Neural-network predictions for known or invented materials.

cubic PbF2(111) with a tetragonal CdSnP2(110) overlayer was studied in ML-r²SCAN+rVV10 with HSE06 band edges, where its valence-band offset (CdSnP2 minus PbF2) equals 2.72 eV.

The (010) facet of distrontium stannate (Pnma, orthorhombic) was studied in ML-r2SCAN meta-GGA, where its ionization energy equals 4.85 eV.

Within ML-HSE06 hybrid DFT, FePtCSe3 (Pm, monoclinic) is found to have an estimated Eg of 0.29 eV.

Within an ML model of the study of adsorption in HSE06+D4 (starting from r²SCAN's structures), the (0001) surface of RbMnAtO6 (P312) is found to have an energy change on oxygen adsorption using the HSE06 hybrid functional with Grimme's D4 dispersion of 3.48 eV.

Al6Ga6Fe5Pb5O28 (P-1, triclinic) was studied in ML-r2SCAN meta-GGA, where its estimated Eg equals 0.59 eV.

Within ML-r2SCAN meta-GGA, the LaGa2–InAlP2(001) interface is found to have an interfacial energy γ of -0.32 J/m^2.

Within ML-r2SCAN meta-GGA, Eu2Y6Sb9Rh12Au5 (P-4m2) is found to have a K0 of 122 GPa.

Within ML-HSE06 hybrid DFT, SbPO3 (P2_1/c, monoclinic) is found to have a high-frequency dielectric constant of 3.52.

Within ML-r2SCAN meta-GGA, lanthanum aluminum silicide (LaAl4Si3) (C2/m, monoclinic) is found to have a bare plasma frequency ωpl of 4.70 eV.

Within ML-r²SCAN+U+rVV10, Cs16Sr3Bi8PbCl48 (P2, monoclinic) is found to have an estimated Eg of 3.50 eV.

Within ML-r2SCAN meta-GGA, strontium scandium aluminum oxide (Sr6Sc2Al4O15) (Cc, monoclinic) is found to have a high-frequency dielectric constant ε∞ (r2SCAN) of 3.40.

Within ML-r2SCAN meta-GGA, a-Mg35Ba17Se48 (at.%) (remark: a learned potential made the glass) is found to have an ε(0) of 13.5.

FeAl2S4 (I-42m) was studied in ML-r²SCAN and HSE06, where its static relative permittivity equals 7.0.

the Al0.75In0.25P/Al0.25Ga0.75As0.5P0.5 heterojunction on GaAs(001) was studied in ML-HSE06 + spin-orbit coupling (remark: this method failed a lab check), where its valence-band offset (In0.25Al0.75P minus Al0.25Ga0.75As0.5P0.5) equals -0.54 eV.

A C_O center in barium strontium oxide (Ba2SrO3) (Immm, orthorhombic) (at the chemical potential limit most favorable to the defect) was studied in ML-r²SCAN with HSE06 band edges (remark: further charges may be stable), where its defect formation energy at mid-gap equals 2.67 eV.

Within ML-r²SCAN+rVV10, a-(HfO2)0.626(ZrO2)0.349(La2O3)0.026 (remark: a learned potential made the glass) is found to have a ΔEf of -3.72 eV atom⁻¹.